Estimated by a model fitted to DFT

[ML-estimated HSE06] monoclinic HfO2, carbon at a hafnium site next to a manganese atom at an interstitial site (remark: shallow levels aren't counted): 0/-1 charge-state transition energy above the VBM = 3.77 eV
[ML-estimated HSE06] zinc-blende GaAs, complex of Se substituting for As and the Ga vacancy (remark: shallow levels aren't counted): ε(-1/-2) above the valence band maximum = 0.45 eV
[estimated HSE06] cubic BN, one Cr atom in an interstitial position next to the Ni interstitial (remark: shallow levels aren't counted): +3/+2 thermodynamic level (from VBM) = 1.02 eV
[ML-predicted HSE06] β-Si3N4, C on N's site next to C on N's site (remark: shallow levels aren't counted): transition level for 0/-1 relative to the VBM = 2.59 eV
[ML-predicted HSE06] HfZrO4 (Pc), one Zn atom in place of a host Hf atom immediately neighbouring a vacancy on the Zr sublattice, an ordered alloy (remark: shallow levels aren't counted): ε(-1/-2) − E_V = 1.47 eV
[ML-HSE06] C-type Y2O3, nearest-neighbour configuration of Sn at a site normally held by Y and an interstitial N atom (remark: shallow levels aren't counted): ε(+4/+3) above the valence band maximum = 0.45 eV
[ML-predicted HSE06] α-Al2O3, single Li atom replacing Al paired with Cl at a site normally held by O at nearest-neighbour distance (remark: shallow levels aren't counted): +1/0 thermodynamic level (from VBM) = 1.26 eV
[ML-HSE06] rutile TiO2, sulfur atom occupying an oxygen site beside substitutional niobium on the titanium sublattice (remark: shallow levels aren't counted): transition level above valence band (+3/+1) = 1.49 eV
[surrogate HSE06] wurtzite BeO, Hf_Be-V_O pair (remark: shallow levels aren't counted): 0/-1 charge-state transition energy above the VBM = 7.14 eV
[estimated HSE06] bulk 2H-MoS2, complex of substitutional Na on the Mo sublattice and an O atom occupying a S site (remark: shallow levels aren't counted): (-2/-3) level measured from the valence band maximum = 1.06 eV
[ML-HSE06] 4H-SiC (P63mc), single Al atom replacing Si with F on the C sublattice as its nearest neighbour (remark: shallow levels aren't counted): +2/0 level, VBM-referenced = 1.56 eV
[ML-HSE06] zinc-blende GaP (F-43m), nearest-neighbor pair of a potassium interstitial and tin replacing a gallium atom (remark: shallow levels aren't counted): transition level for +2/0 relative to the VBM = 2.1 eV
[ML-estimated HSE06] α-quartz SiO2 (P3221), complex of F in place of one O atom and S on the O site (remark: shallow levels aren't counted): ε(+2/+1) above the valence band maximum = 0.49 eV
[surrogate HSE06] cubic diamond (C), S at a site normally held by C in the first coordination shell of an extra Na atom between lattice sites (remark: shallow levels aren't counted): ε(0/-1) above the valence band maximum = 4.83 eV
[ML-HSE06] bulk 2H-WSe2, single Mn interstitial and a single Re atom replacing W side by side (remark: shallow levels aren't counted): thermodynamic +2/+1 level above the valence band = 0.63 eV
[surrogate HSE06] crystalline InGaZnO4, with Ga and Zn ordered in rows, single Zn atom replacing Ga and the P-on-Ga substitution side by side (remark: shallow levels aren't counted): +2/+1 level relative to the VBM = 0.01 eV
[estimated HSE06] zinc-blende InP, As_In-P_In pair (remark: shallow levels aren't counted): transition level for +3/+2 relative to the VBM = 0.14 eV
[ML-estimated HSE06] Si2N2O (Cmc21), complex of the Cr interstitial and Mo on the Si sublattice at nearest-neighbour separation (remark: shallow levels aren't counted): 0/-1 charge-state transition energy above the VBM = 4.7 eV
[estimated HSE06] zinc-blende AlAs, Hf replacing an Al atom next to N substituting for As (remark: shallow levels aren't counted): transition level above valence band (+1/0) = 1.71 eV
[estimated HSE06] silicon, 1NN complex of a single P atom replacing Si with one Li atom in an interstitial position (remark: shallow levels aren't counted): transition level above valence band (+2/0) = 0.87 eV
[ML-HSE06] α-GaN, extra, interstitial O atom beside In in place of one Ga atom (remark: shallow levels aren't counted): energy of the +1/0 transition above the valence band top = 0.38 eV
[estimated HSE06] ZnTe (F-43m), C_i defect in the first coordination shell of the Li_i defect (remark: shallow levels aren't counted): transition level above valence band (+1/0) = 1.04 eV
[estimated HSE06] monoclinic ZrO2, nearest-neighbor pair of a K interstitial and Y in place of one Zr atom (remark: shallow levels aren't counted): +1/0 level relative to the VBM = 0.35 eV
[estimated DFT-HSE06] α-quartz GeO2, vanadium interstitial neighboring a W substitutional on Ge (remark: shallow levels aren't counted): (1+/0) level relative to the valence band maximum = 4.44 eV
[estimated HSE06] hafnon, HfSiO4, In-on-Hf substitution immediately neighbouring N on the O sublattice (remark: shallow levels aren't counted): thermodynamic -1/-2 level above the valence band = 3.19 eV
[ML-HSE] diamond-cubic germanium, substitutional Te atom complexed with interstitial vanadium (remark: shallow levels aren't counted): transition level ε(3+/2+) measured from the VBM = 0.09 eV
[ML-HSE06] bulk 2H-WS2, Li interstitial with Cu at a site normally held by W as its nearest neighbour (remark: shallow levels aren't counted): ε(0/-1) − E_V = 0.29 eV